ML estimates (not calculations).

With ML-r2SCAN+rVV10, we obtain for ScCaGeAl in R3m, rhombohedral a permittivity at 633 nm (ε2) of 15.9.

With ML-r2SCAN, we obtain for YIn$_5$ in Cmmm, orthorhombic a permittivity at 633 nm (ε2) of 27.0.

Calculations on Sc$_6$CoBiSe$_4$O$_3$ in P1, triclinic with ML-r2SCAN yield a permittivity at 633 nm (ε2) of 5.8.

Calculations on Yb$_3$Y$_3$Cu$_2$Ge$_4$ in R-3m, rhombohedral with ML-r2SCAN yield a permittivity at 633 nm (ε2) of 19.2.